At the ML-r2SCAN+rVV10 level, Ti-terminated orthorhombic perovskite-structured CaTiO3(010) covered by Sb(0001) (remark: this method failed a lab check) shows an angle of contact of 74 °. At the ML-r2SCAN+rVV10 level, melt-quenched amorphous gallium-antimony-selenium-sulfur (14 at.% Ga, 30 at.% Sb, 16 at.% Se and 40 at.% S) (remark: a learned potential made the glass) shows an average bond length of 2.49 angstrom. At the ML-r2SCAN level, ZrSbSe (#198) shows a wavelength of the reflectance dip of 510 nm. At the ML-r2SCAN level, Al6V2GePtRh6 (#123) shows a max. atomic-sphere spin moment ms of 1.8 Bohr magnetons.